Properties predicted by machine learning.

Formula; Space group; Theory; Remark; Result
ordered Mg₀.₅Hg₀.₅O; P2₁/c; ML-DD-RSH-CAM with spin-orbit coupling; -; estimated VBM–CBM gap 4.03 eV
a-B–H (83 at.% B and 17 at.% H, 1.337 g/cm3); -; ML-r2SCAN+rVV10; a learned potential made the glass; formation energy per atom (E_form) 0.20 eV/atom